ML estimates for known or invented materials (not calculations):

According to ML-r²SCAN+rVV10, amorphous Zr45Si32Ta23 oxide (remark: a learned potential made the glass) has an E-modulus of 94 GPa.